Within ML-r²SCAN, rhombohedral strontium molybdenum nitride (SrMoN4) [R3] is found to have a single-crystal elastic constant C12 of 72 GPa.
Within ML-r²SCAN, orthorhombic copper tin oxide (Cu2SnO4) [Pbam] is found to have a single-crystal elastic constant C12 of 106 GPa.
cubic AsCdF3 [Pm-3m] was studied in ML-r2SCAN+U, where its single-crystal elastic constant C12 equals 43 GPa.
monoclinic CGe3Sc2TeZr5 [Pm] was studied in ML-r²SCAN, where its single-crystal elastic constant C12 equals 74 GPa.
Within ML-r²SCAN, TaMo2Cr [F-43m] is found to have a single-crystal elastic constant C12 of 135 GPa.
Within ML-r²SCAN, Mg3Se [Amm2] is found to have a single-crystal elastic constant C12 of 28 GPa.
rhombohedral magnesium aluminum tin oxide (MgAl2SnO6) [R3] was studied in ML-r2SCAN+U and HSE06, where its single-crystal elastic constant C12 equals 148 GPa.
Within ML-r²SCAN, hexagonal ordered Ba0.5Sr0.5In2 [P6/mmm] is found to have a single-crystal elastic constant C12 of 29 GPa.
InHfPSe6 [P1] was studied in ML-r2SCAN+rVV10, where its single-crystal elastic constant C12 equals 15 GPa.
Within ML-r2SCAN+rVV10, InGe6O8 [R-3] is found to have a single-crystal elastic constant C12 of 24 GPa.
tetragonal magnesium gallium indium telluride (MgGaInTe4) [I-4] was studied in ML-r2SCAN+rVV10, where its single-crystal elastic constant C12 equals 21 GPa.
Within ML-r²SCAN, tetragonal barium calcium silicide (BaCaSi) [P4/nmm] is found to have a single-crystal elastic constant C12 of 17 GPa.
Within ML-r²SCAN, tetragonal beryllium chromium cobalt silicide (BeCrCo12Si24) [I-42m] is found to have a single-crystal elastic constant C12 of 139 GPa.
Within ML-r2SCAN and PBEsol+U, monoclinic cadmium tin niobium oxide (CdSn7Nb8O28) [C2] is found to have a single-crystal elastic constant C12 of 41 GPa.
tetragonal Ba8Ga6Mg2NbPdSr4 [P4/nmm] was studied in ML-r²SCAN, where its single-crystal elastic constant C12 equals 14 GPa.
La2Rh5Ga4 [Fmmm] was studied in ML-r²SCAN, where its single-crystal elastic constant C12 equals 81 GPa.